Wherever a method is named below, the value is a machine-learned estimate of what it would give, not a calculation or measurement. Some random noise has been added.

Based on ML-estimated r2SCAN, the relaxed work of separation for the Rh(111)-on-fluorite-type ThO2(111) interface carrying a sheet density of 1.3e15 S atoms per cm² (remark: not checked against measurements) is estimated at about 0.2 J/m².
Checked the ML-estimated HSE06 neutral-state binding energy for Co at an interstitial site and the B_i defect side by side in θ-Al2O3 and got 2.2 eV.
Based on ML-estimated r2SCAN, the segregation energy (energy change on moving the dopant from inside the semiconductor to its most stable interface site) for NiSi2 on Ge(110) with substitutional Ga on the Ge site at the interface (remark: an idealized interface) is estimated at about -0.47 eV.
Within the ML-estimated r2SCAN approximation, the segregation energy (dopant energy at the best interface site minus that inside the semiconductor) for one Se atom in place of a host Si atom at an interface site in the amorphous Ga0.9Al0.1O1.5/Si(001) stack (remark: an idealized interface; a learned potential made the glass) takes the value about -1.3 eV.
For Ge in which a vacant lattice site has captured a single Cl interstitial, the association energy (energy released on pairing, with all species neutral) at the ML-estimated HSE06 level of theory is about 2.4 eV.
Density functional theory with ML-estimated HSE06 puts the pairing energy (isolated neutral defects minus neutral pair, positive if bound) for the Ru-on-Si substitution next to the Pt-on-Si substitution in SiGe (F-43m) at 0.5 eV.
In this work, the film-substrate work of separation (including relaxation, with the impurity remaining on the surface where it is more stable) for the interface between CuAu(101) and lithiophosphate-type Li3PO4(110) containing 2/3 ML of O (remark: this method failed a lab check: a work of adhesion's change between two substrates) at the ML-estimated r2SCAN+rVV10 level is 0.6 J/m2.
Our ML-estimated HSE06 estimate of the neutral-state binding energy for La2O3 (P-3m1) with the Au_La substitutional defect sitting right next to an empty La lattice site is about 0.14 eV.
The ML-estimated HSE06 value of the pairwise binding energy for one Hf atom in place of a host In atom next to Fe at an interstitial site in crystalline InGaZnO4, with Ga and Zn ordered in rows (remark: all defects neutral) is 0.0 eV.
The dopant segregation energy (best interface site relative to the semiconductor interior, negative if the interface is preferred) that ML-estimated r2SCAN assigns to Zr at an interstitial site at the interface of Si(110) with an overlayer of CaGe (remark: an idealized interface) is -1.4 eV.
The short answer is that the ML-estimated r2SCAN energy of segregation (dopant at the optimal interface site minus dopant in the semiconductor) for the amorphous Y2O3/SiGe(001) heterointerface hosting interstitial Ru (remark: an idealized interface; a learned potential made the glass) is about -0.8 eV.
For the first-neighbour pair formed by substitutional Be on the Si site and N on the Ge sublattice in SiGe, we find the ML-estimated HSE06 pair binding strength (energy by which the neutral pair lies below its separate neutral constituents) to be 2.3 eV.
Turning to the Re-on-Zr substitution and Ru occupying one Zr site side by side in monoclinic ZrO2, the ML-estimated HSE06 complex binding energy (sum of the two neutral formation energies minus that of the neutral pair) amounts to 1.2 eV.
We report the ML-estimated HSE06 binding energy (drop in energy from two distant neutral defects to one neutral pair) for the nearest-neighbour pair of interstitial Ag and a single Cd atom replacing Ge in germanium as 1.6 eV.
When the nearest-neighbour configuration of Li on the Ge sublattice and the O interstitial in Ge (remark: all defects neutral) is treated with ML-estimated HSE06, the binding energy is 1.62 eV.
In this work, the work of separation for Zn(0001) deposited over B at a coverage of 0.33 ML on anti-CdI2-type Ta2C(01-12) (remark: this method has passed no lab check, and failed one on pairs that react) at the ML-estimated r2SCAN+rVV10 level is 2.5 J/m².
Modelling the vacancy-dopant cluster Zn3BiV in Ge (Fd-3m) with ML-estimated HSE06, one finds that the total complex binding energy (summed formation energies of the neutral constituents minus that of the neutral cluster) is 5.14 eV.
